| formula | space group | system | functional | remark | result |
|---|---|---|---|---|---|
| Ba$_2$ThS$_6$ | #137 | - | ML-HSE06 hybrid DFT | - | high-frequency dielectric constant ε$_∞$ 5.19 |
| Sr2Cu2Ni4As2P | Imm2 | - | ML-r2SCAN meta-GGA | - | free-carrier plasma frequency 3.43 eV |
| TcNiSe$_4$ | #12 | - | ML-r2SCAN meta-GGA | - | heat of formation -0.39 eV atom⁻¹ |
| amorphous BH (atomic ratio B:H = 97:3, density 2.312 g/cm³) | - | - | ML-r²SCAN+rVV10 | a learned potential made the glass | elastic modulus 331 GPa |
| a-HfO$_2$ with a Ta$_3$Os overlayer, with 7 O/nm² at the interface | - | - | ML-r2SCAN meta-GGA | a learned potential made the glass; this method failed a lab check | effective work function 4.02 eV |
| GaN/In0.1875Al0.5Ga0.3125N on Mg0.25Zn0.75O(0001) | - | - | ML-HSE06 with spin–orbit coupling | this method failed a lab check | valence band offset E$_v$(GaN) − E$_v$(In$_{0.1875}$Al$_{0.5}$Ga$_{0.3125}$N) 0.17 eV |
| a-SiO$_2$/a-HfO$_2$ interface with Lu–Sr oxide interlayer (cation ratio 50:50) | - | - | ML-r2SCAN meta-GGA | a learned potential made the glass; this method failed a lab check; the HfO2 is largely crystalline | threshold-voltage change (ΔV$_{TH}$) -0.751 V |
| AlSi$_2$Bi | #6 | - | ML-DFT (PBEsol) | - | intrinsic resistivity at 300 K 23.9 μΩ·cm |
| CaPbZr$_2$O$_6$ | #1 | temperature: 300 K | ML-r2SCAN meta-GGA | - | κ$_{lat}$ without phonon-isotope scattering 2.38 W/(m K) |
| BaSr2Bi2 | P-3m1 | - | ML-HSE06 hybrid DFT | - | predicted E$_{gap}$ 1.46 eV |
| a-SiO$_2$/a-HfO$_2$ interface with W–Ba oxide interlayer (cation ratio 75:25) | - | - | ML-r2SCAN meta-GGA | a learned potential made the glass; this method failed a lab check; the HfO2 is largely crystalline | threshold-voltage change (ΔV$_{TH}$) -0.631 V |
| film of Sb (0001) on Ca-terminated CaZrO$_3$ (010) | - | - | ML-r²SCAN+rVV10 with HSE06 band edges | - | electron Schottky barrier 3.28 eV |
| NbVGa$_2$MoWO$_{14}$ | #1 | - | ML-r²SCAN+rVV10 | - | hole effective mass 5.4 mₑ |
| Sc$_2$TiO$_5$ | #182 | - | ML-r²SCAN+U | without LO-TO splitting | highest-frequency Γ mode without LO–TO splitting 760 cm^-1 |
| YSi on diamond(001) | - | - | ML-r2SCAN meta-GGA | - | interface energy 3.69 J m⁻² |
| Mg2PN3 | Cmc21 | Y on Mg's site | ML-r²SCAN with HSE06 band edges | further charges may be stable | (+/0) charge transition level above the VBM 4.23 eV |